Values estimated by a neural network (not calculations)

- (11-1)-oriented RbCuF<sub>4</sub>·2H<sub>2</sub>O surface in C2/c: ML-r2SCAN+U specific surface energy 0.23 J/m^2
- SrFeVO5 in P1, (-111) surface: ML-r2SCAN+U specific surface energy 0.74 J/m^2
- (110)-oriented AuGeTe surface in P2<sub>1</sub>3: ML-r2SCAN+rVV10 specific surface energy 0.62 J/m^2
- Sr6P3O2 in R3, (2-1-13) surface: ML-DFT (r2SCAN) specific surface energy 0.62 J/m^2
- (210)-oriented Hf<sub>3</sub>MgN surface in Pm-3m: ML-DFT (r2SCAN) specific surface energy 2.01 J/m^2
- (001)-oriented Ru<sub>2</sub>Pd<sub>3</sub> surface in I4/mmm: ML-DFT (r2SCAN) specific surface energy 1.53 J/m^2
- (001)-oriented Ti<sub>4</sub>WC<sub>5</sub> surface in I4/m: ML-DFT (r2SCAN) specific surface energy 1.61 J/m^2
- (001)-oriented Nb<sub>6</sub>Si<sub>2</sub>O<sub>11</sub> surface in C2/m: ML-DFT (r2SCAN) specific surface energy 1.00 J/m^2
- (0001)-oriented As<sub>2</sub>SnS<sub>4</sub> surface in R-3m: ML-r2SCAN+rVV10 specific surface energy 0.15 J/m^2
- LuHgNb2N2 in P63/mmc, (10-10) surface: ML-DFT (r2SCAN) specific surface energy 1.66 J/m^2
- (100)-oriented VRhIr<sub>4</sub> surface in Cmmm: ML-DFT (r2SCAN) specific surface energy 2.87 J/m^2
- (210)-oriented BaSrFeTaO<sub>6</sub> surface in F-43m: ML-DFT (r2SCAN) specific surface energy 1.30 J/m^2